Values estimated by a neural network (not first-principles results)

Task: estimate the ML-r²SCAN+rVV10 with HSE06 band edges result for P6/mmm YGa2(10-11) on Immm LiC(101) (remark: this method failed a lab check).
Answer: Schottky barrier to the conduction band 0.80 eV

Task: estimate the ML-r²SCAN+rVV10 result for SnCa2Se4 (space group I-42d).
Answer: shear modulus 11.7 GPa

Task: estimate the ML-r²SCAN+U result for Ba3TeO6 (space group Fm-3m).
Answer: E_f -2.54 eV per atom

Task: estimate the ML-PBEsol result for Al4Fe3Cu6Si2Sn3 (space group P6/mmm).
Answer: bulk elastic modulus 131 GPa

Q: What does ML-HSE06 with spin–orbit coupling give for Ge0.4375Si0.5625/Sn0.0625Si0.9375, strained to Ge (001) (remark: this method failed a lab check)?
A: The VBM of Si0.5625Ge0.4375 relative to Si0.9375Sn0.0625 is 0.14 eV.

Q: What does ML-r2SCAN give for amorphous Ni41Mn27Pd22Ga10 (remark: a learned potential made the glass)?
A: The volumetric mass density is 8.61 g cm⁻³.

Task: estimate the ML-r2SCAN result for FeTa4Ge (space group P4/mcc).
Answer: ħω_p 2.06 eV

Task: estimate the ML-r²SCAN+rVV10 result for a (100)-oriented InCuGe2P4 surface (space group Pmn21) (from the bulk band edges).
Answer: ionization energy 4.93 eV

Q: What does ML-r2SCAN give for GaRhCu4 (space group F-43m)?
A: The predicted VBM–CBM gap is 0.00 eV.

Task: estimate the ML-r²SCAN with HSE06 band edges result for Cr3Si on AlGaN2(10-10) (remark: this method failed a lab check).
Answer: Schottky barrier to the conduction band 1.72 eV

Task: estimate the ML-r²SCAN with hybrid band edges result for the GaSb/a-La2O3 interface (remark: a learned potential made the glass; this method failed a lab check).
Answer: CBM of La2O3 relative to GaSb 2.26 eV

Task: estimate the ML-r²SCAN+rVV10 result for a-Hf0.48Al0.28B0.15Sc0.09O1.29N0.3 (remark: a learned potential made the glass).
Answer: volumetric mass density 6.75 g cm⁻³

Task: estimate the ML-r2SCAN result for ZnAu3Ag4 (space group Immm).
Answer: predicted VBM–CBM gap 0.00 eV

Q: What does ML-HSE06 give for a H_i center in VBe2N3 (space group C2) (remark: further charges may be stable)?
A: The (+/0) charge transition level above the VBM is 1.92 eV.

Q: What does ML-r2SCAN give for the (100) surface of Ca5Sn3H (space group I4/mcm)?
A: The workfunction is 2.82 eV.

Q: What does ML-r2SCAN give for a (10-17)-oriented surface of dysprosium orthogallate (DyGaO3) (space group R-3c)?
A: The surface energy σ is 1.39 J/m^2.

Q: What does ML-r2SCAN give for BaCdPF (space group P4/nmm) (at 300 K)?
A: The κL (isotopically pure) is 4.2 W/m·K.

Q: What does ML-r2SCAN give for Ta5H3 (space group P1)?
A: The predicted VBM–CBM gap is 0.00 eV.

Task: estimate the ML-r2SCAN result for NbBiRa2O6 (space group R-3).
Answer: average electron effective mass 0.69 m_0

Q: What does ML-HSE06 give for Ag on Se's site in Ba2B4Se13 (space group P21/c) (remark: further charges may be stable)?
A: The (+/0) charge transition level above the VBM is 0.72 eV.

Q: What does ML-HSE06 give for a Si_Al center in aluminum antimonide (AlSb) (space group F-43m) (remark: further charges may be stable)?
A: The (0/-) charge transition level above the VBM is 1.52 eV.

Q: What does ML-r2SCAN give for LuZr11ScP6C6 (space group P4/nmm)?
A: The shear modulus is 115 GPa.

Task: estimate the ML-r²SCAN with HSE06 band edges result for a film of Ba on AlN(10-10) (remark: this method failed a lab check).
Answer: Schottky barrier to the conduction band 2.51 eV

Q: What does ML-r²SCAN+U give for Mo4ZnMgO8 (space group F-43m)?
A: The shear modulus is 45.6 GPa.